## I$\bar{4}$2d AgGaS$_{2}$(101)/P2$_{1}$/c Pb$_{2}$O$_{3}$(100) heterointerface
ML-r²SCAN+rVV10 with HSE06 band edges results
conduction band lineup (AgGaS$_{2}$ measured from Pb$_{2}$O$_{3}$): 0.99 eV